# Properties predicted by machine learning for known or invented materials

Within ML-r²SCAN+D3, glassy Si14Sb17Se33Te36 (remark: a learned potential made the glass) is found to have a formation energy of -0.14 eV atom⁻¹.

the Y(10-10)/1L SnO contact was studied in ML-r²SCAN+rVV10, where its energy per unit area to separate the interface into unrelaxed slabs equals 1.69 J/m2.

Mn(CO3)(SO4) [P2_1/m] was studied in ML-r²SCAN+U+rVV10, where its effective hole mass equals 9.5 m₀.

Within ML-r2SCAN, glassy Sb39Ge18Se43 (remark: a learned potential made the glass) is found to have a static relative permittivity of 26.5.

The dilute limit of Pt doping in bismuth (Bi) [R-3m] was studied in ML-r²SCAN+rVV10, where its heat of solution with respect to the pure elemental solute equals 0.73 eV.

Within ML-DD-RSH-CAM, V(P) in zinc phosphide Zn7P10 [Fdd2] (remark: further charges may be stable) is found to have a (0/-1) thermodynamic transition level above the valence band edge of 1.40 eV.

Within ML-r2SCAN, an Au3Be gate electrode on a-ZrO2 (remark: a learned potential made the glass; this method failed a lab check) is found to have an EWF of 4.21 eV.

Within ML-r²SCAN+rVV10 with HSE06 band edges, Cd(Sn) in aluminum tin selenide Al4SnSe7 [Pc] (Δμ at the growth limit of lowest defect ΔH_f) (remark: further charges may be stable) is found to have a defect formation energy E^f for a mid-gap Fermi level of 0.32 eV.